Approximate values: calculated results with some random noise added.

Question: For the Rh(In) alloy at 500 K, what is the free energy of segregation to grain boundaries in approximate r2SCAN meta-GGA? Answer: about -0.4 eV.
In the approximate r2SCAN meta-GGA description of H in Ti at 750 K, the free energy of segregation to grain boundaries is 0.11 eV.
The approximate r2SCAN meta-GGA free energy of segregation to grain boundaries for La in Ta at 650 K is about -1.46 eV.
Here the free energy of segregation to grain boundaries for C in Al at 850 K is given by approximate r2SCAN meta-GGA as -0.76 eV.
Approximate r2SCAN meta-GGA predicts the free energy of segregation to grain boundaries for the Ag(Ir) alloy at 550 K to be -0.2 eV.
In approximate r2SCAN meta-GGA, the free energy of segregation to grain boundaries associated with C in Pd at 900 K is -0.03 eV.
